Estimated by a model fitted to DFT

orthorhombic Pd2B(110)/cubic ceria(110) junction | estimated r2SCAN+rVV10 (remark: this method failed a lab check: work of separation) | work per unit area to separate the interface into two free surfaces 1.17 J m⁻²
B2 HoMg(100)/tetragonal dimolybdenum boride (001) junction | estimated r2SCAN+rVV10 | work per unit area to separate the interface into two free surfaces 3.74 J m⁻²
marcasite-type nickel diantimonide (101)/xenotime terbium phosphate (110) junction | estimated r2SCAN+rVV10 (remark: this method failed a lab check: work of separation) | work per unit area to separate the interface into two free surfaces 0.36 J m⁻²
Ca(001) on MoB2(10−14) (rhombohedral MoB2 structure) | estimated r2SCAN+rVV10 (remark: this method has passed no lab check, and failed one on pairs that react) | reversible work per unit area to separate the interface into two free surfaces 2.33 J m⁻²
hexagonal tungsten carbide (10-10)/FeB-type zirconium monogermanide (001) junction | estimated r2SCAN+rVV10 | work per unit area to separate the interface into two free surfaces 2.85 J m⁻²
cubic V3Sn(111)/rhombohedral Sb2TeSe2(0001) junction | estimated r2SCAN+rVV10 (remark: this method failed a lab check: work of separation) | work per unit area to separate the interface into two free surfaces 2.39 J m⁻²
rhombohedral NaInSe2(11-20)/cubic strontium fluoride (110) junction | estimated r2SCAN+rVV10 | work per unit area to separate the interface into two free surfaces 0.65 J m⁻²
hexagonal gallium nitride (11-20)/α-Cr2O3(01-12) junction | estimated r2SCAN+rVV10 | work per unit area to separate the interface into two free surfaces 3.07 J m⁻²
rhodium(111) deposited on ceria(110) | estimated r2SCAN+rVV10 (remark: this method failed a lab check: a work of adhesion's change between two substrates) | reversible work per unit area to separate the interface into two free surfaces 1.64 J m⁻²
bcc tantalum(110)/rhombohedral sodium lutetium sulfide (10-14) junction | estimated r2SCAN+rVV10 (remark: this method failed a lab check: work of separation) | work per unit area to separate the interface into two free surfaces 1.41 J m⁻²
cubic xenon(110)/orthorhombic sodium tetrafluoroaluminate (010) junction | estimated r2SCAN+rVV10 | work per unit area to separate the interface into two free surfaces 0.11 J m⁻²
orthorhombic Ir2Si(100)/cubic sodium chloride (100) junction | estimated r2SCAN+rVV10 (remark: this method failed a lab check: work of separation) | work per unit area to separate the interface into two free surfaces 0.73 J m⁻²
hexagonal rhenium(0001)/cubic LaPt2(110) junction | estimated r2SCAN+rVV10 | work per unit area to separate the interface into two free surfaces 3.41 J m⁻²
cubic SrTl(110)/tetragonal copper indium sulfide (101) junction | estimated r2SCAN+rVV10 (remark: this method failed a lab check: work of separation) | work per unit area to separate the interface into two free surfaces 1.57 J m⁻²
cubic TiPtGe(110)/cubic beryllium selenide (110) junction | estimated r2SCAN+rVV10 | work per unit area to separate the interface into two free surfaces 1.12 J m⁻²
cubic ZrIr3(100)/α-Pa(110) junction | estimated r2SCAN+rVV10 | work per unit area to separate the interface into two free surfaces 6.4 J m⁻²